Output of a DFT surrogate for known or invented materials (not first-principles results).

Calculations on melt-quenched amorphous 71.8TiO2·28.2La2O3 with ML-r2SCAN with HSE06's shift (remark: a learned potential made the glass; this method failed a lab check) yield an estimated Eg (Tauc) of 4.4 eV. With ML-r²SCAN, we obtain for orthorhombic Sc6Si (Cmcm) an electrical resistivity at 300 K of 149 uOhm cm. With ML-r²SCAN, we obtain for crystalline V3HfC4 on amorphous HfO2 (remark: a learned potential made the glass; this method failed a lab check) an effective gate work function φm,eff of 4.4 eV. Calculations on tetragonal NaNbAs2 (I4_1/amd) with ML-r²SCAN yield a heat of formation of -0.5 eV atom⁻¹. Calculations on Mo(110) on GaPO4(01−12) (berlinite structure) with ML-r2SCAN+rVV10 with HSE06 band edges yield a Schottky barrier to the conduction band of 2.5 eV. With ML-r2SCAN and r2SCAN+rVV10, we obtain for monoclinic SrSn2F6 (C2/m) a total (electronic + ionic) dielectric constant of 11. Calculations on the TiP2S6(110) [Fdd2]/CdS(0001)A [P6_3mc] heterointerface, fit 2 with ML-r2SCAN+rVV10 with HSE06 band edges yield a valence band discontinuity ΔEv (positive if higher in TiP2S6) of -0.5 eV. With ML-r2SCAN with HSE06's shift, we obtain for melt-quenched amorphous Nb10Sb30Te38Se22 (remark: a learned potential made the glass; this method failed a lab check) an estimated Eg (Tauc) of 0.9 eV. With ML-r²SCAN, we obtain for a (110) slab of orthorhombic Sr8Cu2Sn6Bi5Au2 (Fmmm) a vacuum work function of 3.6 eV. Calculations on Ta5Ga2Sn (P31m) with ML-r²SCAN yield a G-modulus of 86 GPa. Calculations on cubic CoIr3 (Pm-3m) with ML-r²SCAN yield a heat of formation of 0.0 eV atom⁻¹. Calculations on tetragonal ZnBeS2 (I-42d) with ML-HSE06 yield a high-frequency relative permittivity of 5.1.